Estimated by a model fitted to DFT

ML-estimated HSE06 predicts that a nearest-neighbor pair of an antimony atom occupying a silicon site and sodium in place of one carbon atom in 3C-SiC has an equilibrium binding energy at the valence band's top of -0.68 eV.